Surrogate-model predictions

Crystal	Method	Remark	Ideal work of separation [J/m^2]
TbMg(100) (Pm-3m) deposited on CuBSe2(101) (I-42d)	ML-predicted r²SCAN+rVV10	this method failed a lab check: work of separation	2.72
GaGeTe(0001) (R-3m) deposited on TlI(010) (Cmcm)	ML-predicted r²SCAN+rVV10	-	0.26
Bi2Al4O9(001) (Pbam) deposited on Ag2ZnSnS4(001) (I-42m)	ML-predicted r²SCAN+rVV10	-	0.59
Au(100) (Fm-3m) deposited on CaHBr(001) (P4/nmm)	ML-predicted r²SCAN+rVV10	this method failed a lab check: work of separation	0.35
HfGe2(010) (Cmcm) deposited on ScB12(100) (Fm-3m)	ML-predicted r²SCAN+rVV10	-	3.33
PtIn2(110) (Fm-3m) deposited on La2Pd2O5(100) (P42/m)	ML-predicted r²SCAN+rVV10	this method failed a lab check: work of separation	1.06
Ti5Al2C3(0001) (R-3m) deposited on Ga(111) (Cmce)	ML-predicted r²SCAN+rVV10	-	3.48
Fm-3m Pd(100) on P42/mnm MoO2(100)	ML-predicted r²SCAN+rVV10	-	1.58
HoRh(111) (Pm-3m) deposited on GaAs(111)A (F-43m)	ML-predicted r²SCAN+rVV10	this method failed a lab check: work of separation	2.58
Pm-3m FeCo(110) on Pnma Sn2S3(001)	ML-predicted r²SCAN+rVV10	this method failed a lab check: work of separation	1.7
ZrB2(0001) (P6/mmm) deposited on K3Sb(0001) (P63/mmc)	ML-predicted r²SCAN+rVV10	this method failed a lab check: work of separation	1.02
Y6WO12(10-11) (R-3) deposited on BeO(11-20) (P63mc)	ML-predicted r²SCAN+rVV10	-	1.37
ZrW2(100) (Fd-3m) deposited on Al(110) (Fm-3m)	ML-predicted r²SCAN+rVV10	-	4.44
AlAs(100) (F-43m) deposited on AgIn5Se8(001) (P-42m)	ML-predicted r²SCAN+rVV10	-	1.27
MoSi2(101) (I4/mmm) deposited on Y2C(0001) (R-3m)	ML-predicted r²SCAN+rVV10	-	3.33
Ni3S2(10-11) (R32) deposited on Ge(100) (Fd-3m)	ML-predicted r²SCAN+rVV10	this method failed a lab check: work of separation	1.6